Estimates for ideal, clean interfaces

TiO (20-1) (C2/m)/Cr2AlC (10-10) (P6_3/mmc) by ML-estimated r2SCAN+rVV10 → work per unit area to separate the interface into two free surfaces 1.79 J m-2
AlSb (110) (F-43m)/ZnSe2 (100) (Pa-3) by ML-estimated r2SCAN+rVV10 → work per unit area to separate the interface into two free surfaces 0.59 J m-2
SrMoO4 (001) (scheelite type) with a Bi (0001) overlayer by ML-estimated r2SCAN+rVV10 (remark: this method failed a lab check: a work of adhesion's change between two substrates) → reversible work per unit area to separate the interface into two free surfaces 0.28 J m-2
YAg (100) (Pm-3m)/ZrSi2 (001) (Cmcm) by ML-estimated r2SCAN+rVV10 → work per unit area to separate the interface into two free surfaces 2.78 J m-2
Zr-terminated CaZrO3 (010) (orthorhombic perovskite type) with a Ca (001) overlayer by ML-estimated r2SCAN+rVV10 (remark: this method failed a lab check: a work of adhesion's change between two substrates) → reversible work per unit area to separate the interface into two free surfaces 1.22 J m-2
Mo3B2 (110) (P4/mbm)/Pd2Si (10-10) (P-62m) by ML-estimated r2SCAN+rVV10 → work per unit area to separate the interface into two free surfaces 4.23 J m-2
Al (100) (Fm-3m)/YSi2 (11-20) (P6/mmm) by ML-estimated r2SCAN+rVV10 → work per unit area to separate the interface into two free surfaces 1.53 J m-2
SrF2 (110) (Fm-3m)/Ga2AsP (112) (P-4m2) [zincblende (110)] by ML-estimated r2SCAN+rVV10 → work per unit area to separate the interface into two free surfaces 0.74 J m-2